Machine-learning estimates, not calculations

1. low quartz (silicon dioxide), sodium–vacancy complex (Na<sub>i</sub>–V<sub>Si</sub>): ML-estimated DFT-HSE06 binding energy of the complex (V<sub>Si</sub>′ + Na<sub>i</sub><sup>•</sup> ⇌ (V<sub>Si</sub>-Na<sub>i</sub>)<sup>×</sup>, positive = bound) 2.47 eV
2. 2H-aluminum nitride, nitrogen–arsenic complex (N<sub>i</sub>–As<sub>N</sub>): ML-predicted DFT-HSE06 binding energy of the complex (neutral pair from neutral constituents, positive = bound) 0.61 eV
3. rutile (titania), niobium–calcium complex (Nb<sub>Ti</sub>–Ca<sub>Ti</sub>): ML-DFT-HSE06 binding energy of the complex (Ca<sub>Ti</sub>′′ + Nb<sub>Ti</sub><sup>×</sup> ⇌ (Ca<sub>Ti</sub>-Nb<sub>Ti</sub>)′′, positive = bound) 0.03 eV
4. diamond cubic silicon, zinc–silver complex (Zn<sub>Si</sub>–Ag<sub>Si</sub>): surrogate DFT-HSE06 binding energy of the complex (E<sub>F</sub> at the VBM, positive = bound) 1.72 eV
5. fluorite calcium fluoride, cobalt–tantalum complex (Co<sub>i</sub>–Ta<sub>Ca</sub>): ML-estimated DFT-HSE06 binding energy of the complex (E<sub>F</sub> at midgap, positive = bound) -0.09 eV
6. theta-aluminum oxide, sulfur–gallium complex (S<sub>O</sub>–Ga<sub>Al</sub>): surrogate DFT-HSE06 binding energy of the complex (Ga<sub>Al</sub><sup>×</sup> + S<sub>O</sub><sup>×</sup> ⇌ (Ga<sub>Al</sub>-S<sub>O</sub>)<sup>×</sup>, positive = bound) 0.24 eV
7. 4H-silicon carbide, nitrogen–fluorine complex (N<sub>Si</sub>–F<sub>C</sub>): ML-estimated DFT-HSE06 binding energy of the complex (E<sub>F</sub> at midgap, positive = bound) 2.33 eV
8. ZB gallium(III) arsenide, tungsten–nitrogen complex (W<sub>Ga</sub>–N<sub>As</sub>): estimated DFT-HSE06 binding energy of the complex (neutral pair from neutral constituents, positive = bound) 0.54 eV
9. bixbyite indium(III) oxide (space group Ia-3), fluorine–chlorine complex (F<sub>O</sub>–Cl<sub>O</sub>): ML-estimated DFT-HSE06 binding energy of the complex (neutral pair from neutral constituents, positive = bound) -0.27 eV
10. wurtzite beryllia, zirconium–gallium complex (Zr<sub>Be</sub>–Ga<sub>Be</sub>): ML-DFT-HSE06 binding energy of the complex (E<sub>F</sub> at the CBM, positive = bound) 0.07 eV
11. wurtzite gallium(III) nitride, nitrogen–cadmium complex (N<sub>i</sub>–Cd<sub>Ga</sub>): ML-DFT-HSE06 binding energy of the complex (Cd<sub>Ga</sub>′ + N<sub>i</sub><sup>•</sup> ⇌ (Cd<sub>Ga</sub>-N<sub>i</sub>)<sup>×</sup>, positive = bound) 0.84 eV
12. cubic Y2O3 (space group Ia-3), Zn on Y's site next to interstitial O: ML-DFT-HSE06 binding energy of the complex (Zn<sub>Y</sub>′ + O<sub>i</sub><sup>×</sup> ⇌ (Zn<sub>Y</sub>-O<sub>i</sub>)′, positive = bound) 0.52 eV